Machine-learning estimates, not calculations

Compound & Symmetry & System & Theory & Result \\
\hline
θ-Al2O3 & C2/m & Al on O's site next to B on Al's site & ML-predicted HSE & E$_{bind}$ (positive if bound) for p-type limit, E$_F$ = E$_v$ 1.6 eV \\
HfO2 & Pca21 & Fe on Hf's site next to Ta on Hf's site & ML-HSE & E$_{bind}$ (positive if bound) for Fe$_\text{Hf}^{-2}$ + Ta$_\text{Hf}^{-3}$ ⇌ (Fe$_\text{Hf}$-Ta$_\text{Hf}$)$^{-5}$ -0.55 eV \\
monoclinic ZrO2 & P21/c & F on O's site next to Re on Zr's site & surrogate HSE & E$_{bind}$ (positive if bound) for F$_\text{O}^{+1}$ + Re$_\text{Zr}^{-2}$ ⇌ (F$_\text{O}$-Re$_\text{Zr}$)$^{-1}$ 0.55 eV \\
4H-SiC & - & complex of a gallium-on-carbon substitution and nitrogen in an interstitial position & ML-HSE & E$_{bind}$ (positive if bound) for Ga$_\text{C}^{0}$ + N$_\text{i}^{0}$ ⇌ (Ga$_\text{C}$-N$_\text{i}$)$^{0}$ 1.21 eV \\
wurtzite GaN & P6$_3$mc & complex of a fluorine-on-nitrogen substitution and a hafnium-on-gallium substitution & estimated HSE & E$_{bind}$ (positive if bound) for p-type limit, E$_F$ = E$_v$ -1.07 eV \\
diamond cubic Si & Fd-3m & complex of a substitutional zinc atom and beryllium in an interstitial position & ML-predicted HSE & E$_{bind}$ (positive if bound) for Zn$_\text{Si}^{-1}$ + Be$_\text{i}^{+1}$ ⇌ (Zn$_\text{Si}$-Be$_\text{i}$)$^{0}$ 2.24 eV \\